Properties predicted by machine learning for known or invented materials (not first-principles results):

amorphous Nb2O5-La2O3 (41 mol% La2O3, balance Nb2O5) by ML-r²SCAN+rVV10 (remark: a learned potential made the glass) -> ρ 5.3 g/cm^3
Si2CN4 (P-3m1, trigonal) by ML-r2SCAN meta-GGA -> mean linear CTE at 300 K 3 ppm/K